Estimated by a model fitted to DFT

According to ML-HSE06, silicon at a carbon site next to a V_C vacancy in 4H-SiC has a binding energy (positive if they attract) (Fermi level at mid-gap) of 0.93 eV.
According to ML-predicted HSE06, a complex of a single Li atom replacing Ga and N at an interstitial site at nearest-neighbour separation in wurtzite GaN has an energy lowering upon pairing, Li_Ga(0) + N_i(+1) → Li_Ga–N_i(+1) of 3.47 eV.
At the estimated HSE06 level, a complex of As substituting for Zr and a Zr vacancy in HfZrO4 (Pc) (an ordered alloy) shows a binding energy (positive if they attract) (As_Zr(+1) + v_Zr(0) → As_Zr–v_Zr(+1)) of 0.63 eV.
According to ML-HSE06, the Sn_C-Mn_i pair in C (Fd-3m) has a charge-neutral pair binding energy of 0.88 eV.
According to ML-estimated HSE06, Sb on Ga's site next to a vacancy of Zn in InGaZnO4 (P2/m) (an ordered alloy) has a binding energy (Fermi level at mid-gap) of 1.68 eV.
According to ML-HSE06, the Br_O-Si_Hf pair in monoclinic HfO2 (P21/c) has a reaction energy gain for Br_O(+3) + Si_Hf(0) → Br_O–Si_Hf(+3) of 1.76 eV.
At the ML-predicted HSE06 level, a complex of W on the Ga site and a Zn_Ga substitution in zinc-blende GaAs shows a binding energy of the neutral pair of 1.34 eV.
At the estimated HSE06 level, the O_Se-O_i pair in zinc-blende ZnSe shows an equilibrium binding energy at the valence band's top of 0.53 eV.